Estimated by a model fitted to DFT

* La(001) on BaWO4(001) (scheelite structure): estimated r2SCAN+rVV10 (remark: this method failed a lab check: a work of adhesion's change between two substrates) work of separation 0.86 J/m²